Machine-learning estimates for real and hypothetical materials (not simulated directly)

tetragonal LiBiCu2F8 in I422, no. 97
functional: ML-r2SCAN and HSE06
clamped-ion dielectric permittivity ε(∞): 2.57

tetragonal NaAsTe2 in I41md, no. 109
functional: ML-DFT-r2SCAN
estimated energy band gap: 0.74 eV